Estimates for ideal, clean interfaces

γ′-Cu3Al(001)/cubic aluminum phosphide (110) by ML-estimated r2SCAN+rVV10 (remark: this method failed a lab check: work of separation) → ideal work of separation (W_sep) 1.6 J/m2